These calculated values have been blurred a little, so none is exact.

For the complex formed by carbon on the oxygen site and hafnium on the silicon site in quartz (SiO2) (P3221, no. 154) (remark: C_O–Hf_Si(+1) may not be converged; the host may rearrange around C_O–Hf_Si(+1)), the complex binding energy (C(O)^{+} + Hf(Si)^{0} → (C(O)-Hf(Si))^{+}, energy released on pairing) at the approximate r2SCAN meta-GGA level of theory is about 0.8 eV.
Going by approximate r2SCAN meta-GGA, the complex binding energy (F(O)^{+} + N(O)^{4+} → (F(O)-N(O))^{5+}, energy released on pairing) for the complex formed by fluorine on the oxygen site and nitrogen on the oxygen site in baddeleyite (ZrO2) (remark: F_O–N_O(+5) may not be converged) should be -0.2 eV.
The predicted complex binding energy (F(S)^{+} + H(i)^{+} → (F(S)-H(i))^{2+}, energy released on pairing) for the complex formed by fluorine on the sulfur site and an interstitial hydrogen atom in 2H-MoS2, using approximate r2SCAN meta-GGA, is about -0.3 eV.
Approximate HSE06 hybrid DFT predicts the complex binding energy (Fermi level at the valence band maximum, energy released on pairing) for the complex formed by phosphorus on the silicon site and titanium on the hafnium site in HfSiO4 (I41/amd, no. 141) to be 0.42 eV.
In approximate HSE06 hybrid DFT, the complex binding energy (Fermi level at the conduction band minimum, energy released on pairing) associated with B on Ga's site next to N on As's site in zinc-blende GaAs (F-43m) (remark: B_Ga–N_As(-2) has rearranged away from the named sites) is 0.07 eV.
The approximate HSE06 hybrid DFT functional places the complex binding energy (F(O)^{+} + Sn(Ga)^{+} + 2 e⁻ → (F(O)-Sn(Ga))^{0}, energy released on pairing) for the complex formed by fluorine on the oxygen site and tin on the gallium site in monoclinic Ga2O3 at 0.28 eV.
Method: approximate PBE0; property: complex binding energy (v(Ca)^{2-} + F(i)^{-} → (v(Ca)-F(i))^{3-}, energy released on pairing); structure: the complex formed by a missing calcium atom and a fluorine interstitial in fluorite CaF2 (remark: v_Ca–F_i(-3) may not be converged); value: -1.08 eV.
For the complex formed by calcium on the aluminum site and germanium on the aluminum site in alpha-Al2O3 (remark: some electrons of Ca_Al–Ge_Al(-3) may be the host's own), the approximate HSE06 hybrid DFT complex binding energy (Ca(Al)^{-} + Ge(Al)^{2-} → (Ca(Al)-Ge(Al))^{3-}, energy released on pairing) is -0.3 eV.
Estimated complex binding energy (In(Ge)^{-} + Si(Ge)^{0} → (In(Ge)-Si(Ge))^{-}, energy released on pairing) for the complex formed by a substitutional indium dopant and a substitutional silicon dopant in diamond-cubic Ge (approximate HSE06 hybrid DFT): -0.2 eV.
Entry for the complex formed by fluorine on the oxygen site and a missing germanium atom in alpha-quartz GeO2 (remark: a lower state of F_O–v_Ge(+2) may be missing; F_O–v_Ge can rearrange into a lower defect; v_Ge can rearrange into a lower defect): approximate HSE06 hybrid DFT complex binding energy (F(O)^{+} + v(Ge)^{0} + h⁺ → (F(O)-v(Ge))^{2+}, energy released on pairing) = 4.2 eV.
With the approximate PBE0 functional, the complex binding energy (Si(Hf)^{0} + H(i)^{-} → (Si(Hf)-H(i))^{-}, energy released on pairing) for the complex formed by silicon on the hafnium site and an interstitial hydrogen atom in monoclinic HfO2 works out to about 1.63 eV.
We report the approximate HSE06 hybrid DFT complex binding energy (Al(Hf)^{+} + Sr(Hf)^{2+} → (Al(Hf)-Sr(Hf))^{3+}, energy released on pairing) for the complex formed by aluminum on the hafnium site and strontium on the hafnium site in o-HfO2 (Pca21, no. 29) (remark: the host may rearrange around Al_Hf–Sr_Hf(+3); the host may rearrange around Al_Hf(+1); the host may rearrange around Sr_Hf(+2)) as 0.7 eV.
With the approximate HSE06 hybrid DFT functional, the complex binding energy (Fermi level at the host's own trapped hole's level, energy released on pairing) for the complex formed by an interstitial hydrogen atom and an interstitial hydrogen atom in tetragonal SrTiO3 (remark: sensitive to the host's soft mode; the perfect host can distort, which the reference lacks) works out to about -0.3 eV.
Q: What is the approximate HSE06 hybrid DFT complex binding energy (Fermi level at the valence band maximum, energy released on pairing) for the complex formed by tellurium on the arsenic site and tellurium on the arsenic site in CuAu-I ordered In0.5Ga0.5As (alloy in an ordered configuration)? A: -0.2 eV.
We report the approximate r2SCAN meta-GGA complex binding energy (Mn(Ga)^{-} + Ga(i)^{3+} → (Mn(Ga)-Ga(i))^{2+}, energy released on pairing) for the complex formed by manganese on the gallium site and a gallium interstitial in wurtzite GaN (P63mc, no. 186) (remark: Mn_Ga–Ga_i(+2) has rearranged away from the named sites) as about 3.54 eV.
Method: approximate HSE06 hybrid DFT; property: complex binding energy (S(O)^{2+} + Sn(Ga)^{+} → (S(O)-Sn(Ga))^{3+}, energy released on pairing); structure: the complex formed by sulfur on the oxygen site and tin on the gallium site in beta-Ga2O3 (C2/m, no. 12); value: about -0.64 eV.
When Ca on Al's site next to Ga on Al's site in alpha-Al2O3 (R-3c) is treated with approximate HSE06 hybrid DFT, the complex binding energy (Ca(Al)^{+} + Ga(Al)^{0} → (Ca(Al)-Ga(Al))^{+}, energy released on pairing) is about -0.24 eV.
The approximate r2SCAN meta-GGA result for the complex binding energy (Al(Ti)^{-} + La(Sr)^{+} → (Al(Ti)-La(Sr))^{0}, energy released on pairing) of the complex formed by aluminum on the titanium site and lanthanum on the strontium site in tetragonal SrTiO3 (I4/mcm, no. 140) (remark: sensitive to the host's soft mode; the perfect host can distort, which the reference lacks) is -0.06 eV.
